Properties predicted by machine learning:

| Crystal | Space group | Functional | Shear modulus [GPa] |
|---|---|---|---|
| Cu2Ag5 | I4/mmm | ML-r2SCAN | 29.6 |
| Sc6MnBi2 | P-62m | ML-r2SCAN | 41.9 |